* amorphous Ge₄₄Hf₉Se₄₇: ML-r2SCAN with HSE06's shift (remark: a learned potential made the glass; this method failed a lab check) predicted Eg (Tauc) 0.95 eV
* amorphous Si71Te29 oxide: ML-r2SCAN with HSE06's shift (remark: a learned potential made the glass; this method failed a lab check) predicted Eg (Tauc) 4.12 eV
* ML PtS₂ in contact with Mg(0001): ML-r2SCAN+rVV10 with HSE06 band edges (remark: this method failed a lab check) n-type Schottky barrier 1.24 eV
* CrTa4S8 (C2), S and Ta on each other's sites, charge: 0: ML-r²SCAN energy cost of swapping two nearby atoms 5.98 eV